Crystal, Functional, Remark, Result
Al0.125Ga0.875As0.625P0.375/Zn0.875Mg0.125Se0.625Te0.375 on GaAs(001), ML-HSE06 with spin–orbit coupling, this method failed a lab check, Ec(Zn₀.₈₇₅Mg₀.₁₂₅Se₀.₆₂₅Te₀.₃₇₅) - Ec(Al₀.₁₂₅Ga₀.₈₇₅As₀.₆₂₅P₀.₃₇₅) 0.02 eV
GaAs₁₋ₓSbₓ (x = 0.9375)/In₀.₄₃₇₅Al₀.₀₆₂₅Ga₀.₅As heterojunction on MgS₀.₄₅Se₀.₅₅(001), ML-HSE06 with spin–orbit coupling, this method failed a lab check, Ec(In₀.₄₃₇₅Al₀.₀₆₂₅Ga₀.₅As) - Ec(GaAs₀.₀₆₂₅Sb₀.₉₃₇₅) -0.64 eV
In0.3125Al0.6875Sb/Al0.875Ga0.125Sb on AlAs0.0625Sb0.9375(110), ML-HSE06 with spin–orbit coupling, this method failed a lab check, Ec(Al₀.₈₇₅Ga₀.₁₂₅Sb) - Ec(In₀.₃₁₂₅Al₀.₆₈₇₅Sb) 0.08 eV
In0.5625Ga0.4375As0.0625P0.9375/Si0.34375Ge0.65625 on GaAs(110), ML-HSE06 with spin–orbit coupling, this method failed a lab check, Ec(Si₀.₃₄₃₇₅Ge₀.₆₅₆₂₅) - Ec(In₀.₅₆₂₅Ga₀.₄₃₇₅As₀.₀₆₂₅P₀.₉₃₇₅) -0.18 eV
CdS/In0.3125Al0.6875As0.75P0.25 on Zn0.625Cd0.375Se(001), ML-HSE06 with spin–orbit coupling, this method failed a lab check, Ec(In₀.₃₁₂₅Al₀.₆₈₇₅As₀.₇₅P₀.₂₅) - Ec(CdS) 0.91 eV
GaAs/GaP₁₋ₓSbₓ (x = 0.25) heterojunction on InP(001), ML-HSE06 with spin–orbit coupling, this method failed a lab check, Ec(GaP₀.₇₅Sb₀.₂₅) - Ec(GaAs) 0.28 eV
In₀.₂₅Al₀.₇₅As₀.₉₃₇₅P₀.₀₆₂₅/AlAs heterojunction on GaP(001), ML-HSE06 with spin–orbit coupling, this method failed a lab check, Ec(AlAs) - Ec(In₀.₂₅Al₀.₇₅As₀.₉₃₇₅P₀.₀₆₂₅) -0.01 eV
In₀.₅₆₂₅Al₀.₃₇₅Ga₀.₀₆₂₅As/In₀.₄₃₇₅Al₀.₀₆₂₅Ga₀.₅As heterojunction on InP(001), ML-HSE06 with spin–orbit coupling, this method failed a lab check, Ec(In₀.₄₃₇₅Al₀.₀₆₂₅Ga₀.₅As) - Ec(In₀.₅₆₂₅Al₀.₃₇₅Ga₀.₀₆₂₅As) -0.25 eV
Cd₀.₂₅Mg₀.₇₅S₀.₆₂₅Se₀.₃₇₅/AlₓGa₁₋ₓAs (x = 0.9375) heterojunction on GaAs(001), ML-HSE06 with spin–orbit coupling, this method failed a lab check, Ec(Al₀.₉₃₇₅Ga₀.₀₆₂₅As) - Ec(Cd₀.₂₅Mg₀.₇₅S₀.₆₂₅Se₀.₃₇₅) 0.22 eV
ZnSe/MgTe heterojunction on CdSe(001), ML-HSE06 with spin–orbit coupling, this method failed a lab check, Ec(MgTe) - Ec(ZnSe) 1.26 eV
In₀.₃₇₅Al₀.₆₂₅As₀.₈₇₅P₀.₁₂₅/In₀.₄₃₇₅Al₀.₅₆₂₅As₀.₅₆₂₅Sb₀.₄₃₇₅ heterojunction on GaSb(001), ML-HSE06 with spin–orbit coupling, this method failed a lab check, Ec(In₀.₄₃₇₅Al₀.₅₆₂₅As₀.₅₆₂₅Sb₀.₄₃₇₅) - Ec(In₀.₃₇₅Al₀.₆₂₅As₀.₈₇₅P₀.₁₂₅) 0.13 eV
In0.5Ga0.5P0.875Sb0.125/Zn0.125Cd0.875S0.25Se0.75 on Zn0.25Mg0.75Se(110), ML-HSE06 with spin–orbit coupling, this method failed a lab check, Ec(Zn₀.₁₂₅Cd₀.₈₇₅S₀.₂₅Se₀.₇₅) - Ec(In₀.₅Ga₀.₅P₀.₈₇₅Sb₀.₁₂₅) -0.26 eV
In₀.₁₈₇₅Al₀.₁₂₅Ga₀.₆₈₇₅As₀.₈₇₅P₀.₁₂₅/InₓAl₁₋ₓAs (x = 0.875) heterojunction on InP(001), ML-HSE06 with spin–orbit coupling, this method failed a lab check, Ec(In₀.₈₇₅Al₀.₁₂₅As) - Ec(In₀.₁₈₇₅Al₀.₁₂₅Ga₀.₆₈₇₅As₀.₈₇₅P₀.₁₂₅) -0.28 eV
Al0.875Ga0.125Sb/In0.9375Al0.0625As0.3125P0.6875 on InP(001), ML-HSE06 with spin–orbit coupling, this method failed a lab check, Ec(In₀.₉₃₇₅Al₀.₀₆₂₅As₀.₃₁₂₅P₀.₆₈₇₅) - Ec(Al₀.₈₇₅Ga₀.₁₂₅Sb) -0.64 eV
InₓAl₁₋ₓAs (x = 0.4375)/AlₓGa₁₋ₓP (x = 0.0625) heterojunction on GaAs(001), ML-HSE06 with spin–orbit coupling, this method failed a lab check, Ec(Al₀.₀₆₂₅Ga₀.₉₃₇₅P) - Ec(In₀.₄₃₇₅Al₀.₅₆₂₅As) -0.17 eV
AlₓGa₁₋ₓAs (x = 0.875)/GaAs₁₋ₓSbₓ (x = 0.75) heterojunction on Zn₀.₀₆₂₅Mg₀.₉₃₇₅Se(001), ML-HSE06 with spin–orbit coupling, this method failed a lab check, Ec(GaAs₀.₂₅Sb₀.₇₅) - Ec(Al₀.₈₇₅Ga₀.₁₂₅As) 0.03 eV
InAs0.9375Sb0.0625/Hg0.4375Cd0.5625S0.5625Se0.4375 on GaSb(001), ML-HSE06 with spin–orbit coupling, this method failed a lab check, Ec(Hg₀.₄₃₇₅Cd₀.₅₆₂₅S₀.₅₆₂₅Se₀.₄₃₇₅) - Ec(InAs₀.₉₃₇₅Sb₀.₀₆₂₅) -0.05 eV
Al₀.₀₆₂₅Ga₀.₉₃₇₅As₀.₅₆₂₅Sb₀.₄₃₇₅/Si₀.₀₉₃₇₅Ge₀.₈₄₃₇₅Sn₀.₀₆₂₅ heterojunction on GaAs(110), ML-HSE06 with spin–orbit coupling, this method failed a lab check, Ec(Si₀.₀₉₃₇₅Ge₀.₈₄₃₇₅Sn₀.₀₆₂₅) - Ec(Al₀.₀₆₂₅Ga₀.₉₃₇₅As₀.₅₆₂₅Sb₀.₄₃₇₅) -0.14 eV
In0.125Ga0.875Sb/Al0.125Ga0.875Sb on GaSb(110), ML-HSE06 with spin–orbit coupling, this method failed a lab check, Ec(Al₀.₁₂₅Ga₀.₈₇₅Sb) - Ec(In₀.₁₂₅Ga₀.₈₇₅Sb) 0.14 eV
Al₀.₅Ga₀.₅As₀.₁₈₇₅Sb₀.₈₁₂₅/GaSb heterojunction on Zn₀.₂₅Cd₀.₇₅Se(001), ML-HSE06 with spin–orbit coupling, this method failed a lab check, Ec(GaSb) - Ec(Al₀.₅Ga₀.₅As₀.₁₈₇₅Sb₀.₈₁₂₅) -0.19 eV
AlₓGa₁₋ₓP (x = 0.125)/Al₀.₃₇₅Ga₀.₆₂₅As₀.₇₅Sb₀.₂₅ heterojunction on GaP(001), ML-HSE06 with spin–orbit coupling, this method failed a lab check, Ec(Al₀.₃₇₅Ga₀.₆₂₅As₀.₇₅Sb₀.₂₅) - Ec(Al₀.₁₂₅Ga₀.₈₇₅P) -0.22 eV
GaAs₁₋ₓPₓ (x = 0.5625)/AlAs heterojunction on AlAs₀.₆₂₅P₀.₃₇₅(001), ML-HSE06 with spin–orbit coupling, this method failed a lab check, Ec(AlAs) - Ec(GaAs₀.₄₃₇₅P₀.₅₆₂₅) -0.32 eV
Si₁₋ₓGeₓ (x = 0.125)/InₓAl₁₋ₓAs (x = 0.25) heterojunction on InP(110), ML-HSE06 with spin–orbit coupling, this method failed a lab check, Ec(In₀.₂₅Al₀.₇₅As) - Ec(Si₀.₈₇₅Ge₀.₁₂₅) 0.80 eV
AlAs0.625P0.375/ZnS0.625Te0.375 on GaAs(001), ML-HSE06 with spin–orbit coupling, this method failed a lab check, Ec(ZnS₀.₆₂₅Te₀.₃₇₅) - Ec(AlAs₀.₆₂₅P₀.₃₇₅) 0.20 eV
AlₓGa₁₋ₓSb (x = 0.5625)/In₀.₁₈₇₅Al₀.₈₁₂₅As₀.₇₅Sb₀.₂₅ heterojunction on InP(001), ML-HSE06 with spin–orbit coupling, this method failed a lab check, Ec(In₀.₁₈₇₅Al₀.₈₁₂₅As₀.₇₅Sb₀.₂₅) - Ec(Al₀.₅₆₂₅Ga₀.₄₃₇₅Sb) -0.04 eV
In0.6875Ga0.3125As/Ge on AlAs(110), ML-HSE06 with spin–orbit coupling, this method failed a lab check, Ec(Ge) - Ec(In₀.₆₈₇₅Ga₀.₃₁₂₅As) 0.37 eV
InₓAl₁₋ₓP (x = 0.625)/GaAs heterojunction on GaAs₀.₅₆₂₅P₀.₄₃₇₅(001), ML-HSE06 with spin–orbit coupling, this method failed a lab check, Ec(GaAs) - Ec(In₀.₆₂₅Al₀.₃₇₅P) -0.04 eV
GaAs₁₋ₓSbₓ (x = 0.5625)/InP heterojunction on GaSb(001), ML-HSE06 with spin–orbit coupling, this method failed a lab check, Ec(InP) - Ec(GaAs₀.₄₃₇₅Sb₀.₅₆₂₅) 0.00 eV
In0.125Al0.1875Ga0.6875As/Si0.46875Ge0.4375Sn0.09375 on GaAs(001), ML-HSE06 with spin–orbit coupling, this method failed a lab check, Ec(Si₀.₄₆₈₇₅Ge₀.₄₃₇₅Sn₀.₀₉₃₇₅) - Ec(In₀.₁₂₅Al₀.₁₈₇₅Ga₀.₆₈₇₅As) -0.10 eV
In0.3125Al0.4375Ga0.25N/In0.25Al0.4375Ga0.3125N on ZnO(10−10), ML-HSE06 with spin–orbit coupling, this method failed a lab check, Ec(In₀.₂₅Al₀.₄₃₇₅Ga₀.₃₁₂₅N) - Ec(In₀.₃₁₂₅Al₀.₄₃₇₅Ga₀.₂₅N) 0.15 eV
InAs/InₓGa₁₋ₓAs (x = 0.25) heterojunction on GaAs₀.₅Sb₀.₅(001), ML-HSE06 with spin–orbit coupling, this method failed a lab check, Ec(In₀.₂₅Ga₀.₇₅As) - Ec(InAs) 0.23 eV
AlAs/ZnₓMg₁₋ₓSe (x = 0.6875) heterojunction on Si₀.₂₅Ge₀.₇₅(110), ML-HSE06 with spin–orbit coupling, this method failed a lab check, Ec(Zn₀.₆₈₇₅Mg₀.₃₁₂₅Se) - Ec(AlAs) -0.07 eV